ML-DFT (r2SCAN) gives tetragonal AsNb in I41md, #109 a vibrational Helmholtz energy A_vib at 100 K of 36 meV/atom.
ML-DFT (r2SCAN) predicts that monoclinic Al9Fe10Mo in C2/m, #12 has a vibrational Helmholtz energy A_vib at 100 K of 43 meV/atom.
ML-r2SCAN+rVV10 gives hexagonal CuLa3Se7Sn in P63, #173 a vibrational Helmholtz energy A_vib at 100 K of 18 meV/atom.
ML-DFT (r2SCAN) predicts that cubic Nb2NiP4 in Fd-3m, #227 has a vibrational Helmholtz energy A_vib at 100 K of 46 meV/atom.
ML-r2SCAN+rVV10 predicts that SbPPb2Cl14 in Pm has a vibrational Helmholtz energy A_vib at 100 K of 25 meV/atom.
ML-DFT (r2SCAN) predicts that orthorhombic B4S7Sr in Cmcm, #63 has a vibrational Helmholtz energy A_vib at 100 K of 70 meV/atom.
ML-DFT (r2SCAN) predicts that orthorhombic B2Ir5 in Cmmm, #65 has a vibrational Helmholtz energy A_vib at 100 K of 40 meV/atom.
ML-DFT (r2SCAN) gives cubic Ba2H3NO6 in Fd-3m, #227 a vibrational Helmholtz energy A_vib at 100 K of 125 meV/atom.
ML-DFT (r2SCAN) gives orthorhombic Ba3Ga4Pt4 in Cmcm, #63 a vibrational Helmholtz energy A_vib at 100 K of 10 meV/atom.
ML-DFT (r2SCAN) gives TlPb2(BO3)Cl2 in P21212 a vibrational Helmholtz energy A_vib at 100 K of 47 meV/atom.
ML-DFT (r2SCAN) predicts that orthorhombic CMn2 in Pnnm, #58 has a vibrational Helmholtz energy A_vib at 100 K of 57 meV/atom.
ML-r2SCAN+rVV10 gives orthorhombic AsSbSnZn in I212121, #24 a vibrational Helmholtz energy A_vib at 100 K of 19 meV/atom.
ML-DFT (r2SCAN) gives tetragonal O8TiZr3 in I-42m, #121 a vibrational Helmholtz energy A_vib at 100 K of 69 meV/atom.
ML-DFT (r2SCAN) predicts that monoclinic LiLuO8W2 in P2/c, #13 has a vibrational Helmholtz energy A_vib at 100 K of 69 meV/atom.
ML-DFT (r2SCAN) gives tetragonal LuO4Ta in I41/a, #88 a vibrational Helmholtz energy A_vib at 100 K of 64 meV/atom.
ML-DFT (r2SCAN) gives rhombohedral BeCdS2 in R3m, #160 a vibrational Helmholtz energy A_vib at 100 K of 46 meV/atom.
ML-DFT (r2SCAN) gives hexagonal LiMoS2 in P63/mmc, #194 a vibrational Helmholtz energy A_vib at 100 K of 46 meV/atom.
ML-DFT (r2SCAN) predicts that monoclinic NaO7P2Sc in C2/m, #12 has a vibrational Helmholtz energy A_vib at 100 K of 89 meV/atom.
ML-DFT (r2SCAN) predicts that monoclinic AcCuS2 in P21/c, #14 has a vibrational Helmholtz energy A_vib at 100 K of 23 meV/atom.
ML-DFT (r2SCAN) gives RbKZnF6 in Cm a vibrational Helmholtz energy A_vib at 100 K of 34 meV/atom.
ML-DFT (r2SCAN) predicts that cubic AlHgPt3Sb3Sc4 in F-43m, #216 has a vibrational Helmholtz energy A_vib at 100 K of 24 meV/atom.
ML-DFT (r2SCAN) predicts that Ta3SiC in Cmcm has a vibrational Helmholtz energy A_vib at 100 K of 50 meV/atom.
ML-DFT (r2SCAN) predicts that Mg2ZnN2 in I4/mmm has a vibrational Helmholtz energy A_vib at 100 K of 65 meV/atom.
ML-DFT (r2SCAN) gives tetragonal BaMnPr2Se5 in I4/mcm, #140 a vibrational Helmholtz energy A_vib at 100 K of 14 meV/atom.